Surrogate-model predictions

rhombohedral YOF, Sb$_\text{i}$ migration, charge state +5 / surrogate r²SCAN / migration barrier 3.05 eV
Y3Al5O12 (Ia-3d), Pd migration by the interstitial mechanism, garnet, charge +1 / ML-predicted r²SCAN / migration barrier 0.5 eV
diamond-cubic Si, Hf$_\text{i}$ migration, charge state +2 / surrogate r²SCAN / migration barrier 1.97 eV
ordered zinc-blende Si$_{0.5}$Ge$_{0.5}$, La$_\text{i}$ migration, charge state +3 / estimated HSE / migration barrier 1.57 eV
hexagonal La$_{2}$O$_{3}$, Te$_\text{i}$ migration, charge state +4 / ML-HSE / migration barrier 1.78 eV
α-quartz GeO$_{2}$, Ag$_\text{i}$ migration, charge state +2 / ML-estimated r²SCAN / migration barrier 0.23 eV
β-Ga$_{2}$O$_{3}$, P$_\text{i}$ migration, charge state -1 / surrogate r²SCAN / migration barrier 0.89 eV
zinc-blende ZnSe, diffusion of the As$_\text{Se}$-V$_\text{Se}$ complex, charge state +1 / ML-estimated r²SCAN / migration barrier 1.67 eV
corundum Al$_{2}$O$_{3}$, Mn$_\text{i}$ migration, charge state +4 / ML-estimated r²SCAN / migration barrier 3.62 eV
wurtzite GaN, diffusion of the Cl$_\text{N}$-V$_\text{N}$ complex, charge state +3 / ML-predicted HSE / migration barrier 4.01 eV
wurtzite AlN, Si$_\text{i}$ migration, charge state +2 / ML-predicted HSE / migration barrier 1.38 eV
rock-salt TaC, diffusion of the K$_\text{Ta}$-V$_\text{Ta}$ complex / surrogate r²SCAN / migration barrier 4.6 eV
zinc-blende GaSb, Mn$_\text{i}$ migration, charge state +1 / ML-r²SCAN / migration barrier 0.45 eV
zinc-blende GaP, diffusion of the Ta$_\text{Ga}$-V$_\text{Ga}$ complex, charge state -1 / ML-predicted r²SCAN / migration barrier 2.2 eV
4H-SiC, P$_\text{i}$ migration, charge state +2 / ML-predicted HSE / migration barrier 1.88 eV
rock-salt TiC, diffusion of the Pt$_\text{Ti}$-V$_\text{Ti}$ complex / ML-estimated r²SCAN / migration barrier 5.09 eV